crystal, functional, remark, result
P42/mnm Bi2MgO6(101) on I-42m Cu2ZnGeS4(001), ML-r2SCAN+rVV10 with HSE06 band edges, -, valence band offset Ev(Bi2MgO6) − Ev(Cu2ZnGeS4) -1.12 eV
Cd2GeAs4(001)/ferroelectric orthorhombic hafnium oxide (100) heterointerface, ML-r2SCAN+rVV10 with HSE06 band edges, -, valence band offset Ev(Cd2GeAs4) − Ev(HfO2) 3.52 eV
RbTmO2(10-14)/Ag2GeS3(110) heterointerface, ML-r2SCAN+rVV10 with HSE06 band edges, 4f levels left out, valence band offset Ev(RbTmO2) − Ev(Ag2GeS3) -0.56 eV
strontium sulfide (100)/CaIr2P2(10-10) heterointerface, ML-r2SCAN+rVV10 with HSE06 band edges, -, valence band offset Ev(SrS) − Ev(CaIr2P2) -2.27 eV
rubidium auride (110)/BaMg2P2(0001) heterointerface, ML-r2SCAN+rVV10 with HSE06 band edges, -, valence band offset Ev(RbAu) − Ev(BaMg2P2) 0.40 eV
"magnesium sulfide (100)/LaCuO2(11-20) heterointerface, lattice match 2", ML-r2SCAN+rVV10 with HSE06 band edges, -, valence band offset Ev(MgS) − Ev(LaCuO2) 0.44 eV
rhombohedral copper aluminum oxide (01-12)/lanthanum rhodate (100) heterointerface, ML-r2SCAN+rVV10 with HSE06 band edges, -, valence band offset Ev(CuAlO2) − Ev(LaRhO3) 0.10 eV
tristrontium silicate (101)/molybdenum diselenide (0001) heterointerface, ML-r2SCAN+rVV10 with HSE06 band edges, -, valence band offset Ev(Sr3SiO5) − Ev(MoSe2) -0.86 eV